Surrogate-model predictions

## LaCu₂(10-11) (P6/mmm)/Pd₇Se₂(001) (P2₁/c)
ML-predicted r2SCAN+rVV10 results
work of separation: 2.99 J/m²

## P42/mnm MgTa2O6(101) on P-4m2 HgCdTe2(100) [zincblende (110)]
ML-predicted r2SCAN+rVV10 results
work of separation: 0.37 J/m²

## MgCu₂(110) (Fd-3m)/BaNb₇O₉(001) (P4/mmm)
ML-predicted r2SCAN+rVV10 results
work of separation: 1.54 J/m²

## DyH₂(110) (Fm-3m)/Rb₂PtC₂(11-20) (P-3m1)
ML-predicted r2SCAN+rVV10 results
remark: this method failed a lab check: work of separation
work of separation: 0.86 J/m²

## P-3m1 La2O3(01-11) on Fm-3m ThO2(111)
ML-predicted r2SCAN+rVV10 results
work of separation: 1.5 J/m²

## Cmc21 Ag5SbS4(110) on I41/amd ThCl4(100)
ML-predicted r2SCAN+rVV10 results
work of separation: 0.46 J/m²

## Ta₂C(0001) (P-3m1)/V₂O₅(001) (P2₁/m)
ML-predicted r2SCAN+rVV10 results
remark: this method failed a lab check: work of separation
work of separation: 3.47 J/m²

## ZrB₂(10-11) (P6/mmm)/LaZn(111) (Pm-3m)
ML-predicted r2SCAN+rVV10 results
work of separation: 2.87 J/m²

## AlAs(110) (F-43m)/Sr₂Nb₂O₇(010) (Cmc2₁)
ML-predicted r2SCAN+rVV10 results
work of separation: 1.23 J/m²

## Sn(100) on Zr-ended CaZrO3(010) (orthorhombic perovskite structure)
ML-predicted r2SCAN+rVV10 results
remark: this method failed a lab check: a work of adhesion's change between two substrates
work of separation: 0.68 J/m²

## Co₂AlSi₂(0001) (P-3m1)/Bi₂Te₂Se(0001) (R-3m)
ML-predicted r2SCAN+rVV10 results
remark: this method failed a lab check: work of separation
work of separation: 0.4 J/m²

## film of Hf(0001) on γ-LiAlO2-type LiAlO₂(100)
ML-predicted r2SCAN+rVV10 results
remark: this method failed a lab check: a work of adhesion's change between two substrates
work of separation: 0.89 J/m²